Throughout this document, values are a machine-learned model's estimates of what the named functional would produce, not calculations or measurements. Some random noise has been added.

The ML-predicted r²SCAN interface segregation energy for Ga at a site normally held by Ge at an interface site in the Ni₂Si/Ge (001) stack (remark: an idealized interface) is about -0.2 eV.
Going by ML-predicted r²SCAN, the energy of segregation (dopant at the optimal interface site minus dopant in the semiconductor) for F at an interstitial site located at the SiGe (110)/Mn₅Ge₃ boundary (remark: an idealized interface) should be -1.4 eV.
Q: What is the ML-predicted r²SCAN segregation energy per atom (most stable interface position minus a position inside the semiconductor) for interstitial H at the interface of SiGe₃ (001) with an overlayer of a-Dy₀.₆Hf₀.₄O₁.₇ (remark: an idealized interface; a learned potential made the glass)? A: about -2.2 eV.
Within ML-predicted HSE06, the defect-defect binding energy for a single Te vacancy as a nearest neighbour of one vanadium atom adsorbed on the sheet in single-layer MoTe₂ (remark: all defects neutral) comes to 1.2 eV.
With exchange and correlation described by ML-predicted HSE06, the pairing energy (neutral defects, positive if bound) for a pair made of an oxygen self-interstitial and a carbon substitutional on oxygen in anatase titanium(IV) oxide is 3.0 eV.
With the ML-predicted r²SCAN functional, the segregation energy (negative when the best interface site is more stable than a site inside the semiconductor) for Hf₅Si₃ on Ge (110) with the Pd_i defect at the interface (remark: an idealized interface) works out to about -1.96 eV.
With exchange and correlation described by ML-predicted HSE06, the binding energy (positive if they attract) (between neutral defects) for Ni<sub>Ge</sub>–Hf<sub>i</sub> in zincblende SiGe (F-43m, #216, alloy with ordered site occupancy) is about 2.5 eV.
For Mo (110)/ScB₂ (101̄1) with an amount of N equivalent to 3/4 ML between film and substrate (remark: this method has passed no lab check, and failed one on pairs that react), the film-substrate work of separation (including relaxation, with the impurity remaining on the surface where it is more stable) expected from ML-predicted r2SCAN+rVV10 is 3.8 J/m^2.
In the case of a pair made of an antimony substitutional on oxygen and an aluminum substitutional on scandium in C-type Sc₂O₃, the pairing energy for neutral pair from neutral constituents (positive means attraction) from ML-predicted HSE06 is about 0.8 eV.
The ML-predicted r²SCAN data give the best-site segregation energy (interface minus semiconductor interior) for an interface between YNi and Si (001) containing an interstitial N atom (remark: an idealized interface) as -2.5 eV.
Density functional theory with ML-predicted r²SCAN puts the relaxed work of separation (impurity left on the energetically preferred surface) for the Au (001)-on-PtCoO₂ (011̄2) interface carrying 12.7 atoms of B per square nanometre (remark: not checked against measurements) at 1.2 J/m^2.
The entry for GaN (101̄0) coated with Nb (110), with C at 8.4 atoms per nm² at the boundary (remark: not checked against measurements) records the ML-predicted r²SCAN relaxed work of adhesion as 1.6 J/m^2.
Using ML-predicted r²SCAN, we find that the relaxed film-substrate work of separation for the Ir (111)/B-ended VB₂ (0001) interface with an amount of Cl equivalent to 0.11 ML (remark: not checked against measurements) is 1.52 J/m^2.
The table lists the ML-predicted HSE06 binding energy Eb for neutral defects (> 0 is attractive) for As_Ge-W_i in diamond-cubic germanium (Fd-3m, #227) as about 0.1 eV.
Note that the ML-predicted HSE06 pair binding energy (energy of the isolated neutral defects minus that of the neutral pair) for an extra Ni atom on the monolayer next to the F_Mo substitutional defect in single-layer MoTe₂ is 3.0 eV.
The value we adopt for the ML-predicted HSE06 interstitial binding energy (relative to the existing neutral cluster and a distant neutral interstitial, positive if bound) of the complex formed when the Ru_i defect joins a vacant site bordered by three N in substitutional positions in diamond-cubic Ge (Fd-3m, No. 227) is 1.32 eV.
Estimated binding energy (positive if they attract) (between neutral defects) for the molybdenum–tungsten complex (Mo(i)–W(Si)) in diamond cubic silicon (Fd-3m, #227) (ML-predicted HSE06): 2.2 eV.
ML-predicted HSE06 | Fe on Ge's site next to interstitial Mo in diamond-cubic Ge (Fd-3m) | binding energy of the complex (neutral defects, positive if bound) | 2.72 eV
